Task: estimate the ML-r2SCAN result for Mg6NiPt5 (space group Cmmm).
Answer: stiffness coefficient c13 106 GPa